Estimates, from a fitted model

For each compound: ML-estimated volume per atom [Å^3]; ML-estimated bulk modulus [GPa]; ML-estimated enthalpy of formation [eV/atom]; ML-estimated thermal conductivity k [W/(m K)]
La2P | 28 62 -1.16 7.7
CsMgClO3 | 19.0 28.6 -1.53 1.13
TlB4N4O2 | 12.6 41.5 -1.13 5.1
Cu0.1Mn1.9O2F9 | 12.8 15.7 -1.81 1.70
Al0.02In0.98P | 25 69 -0.36 26.4
AgAs2P3O12 | 13.0 56 -1.86 2.11
RbSn2N3 | 16.4 101 -0.15 9.5
Sr6Si6O19 | 14.5 94 -3.40 2.75
CeOF (cerium oxide fluoride) | 15.4 116 -4.15 4.32
CdAg3BW2O10 | 13.0 85 -1.62 0.80
SrPrI4 | 40 20.5 -1.77 0.55
BaTeIrO6 | 15.1 89 -1.66 3.91
ZnMo2S2O11 | 13.4 38.7 -1.67 2.11
Y3ZrAg3O8 | 14.7 122 -2.72 1.94
RbV3Ge2O12 (P63) | 14.0 57 -2.23 2.64
YNbGe | 21 104 -0.72 11.0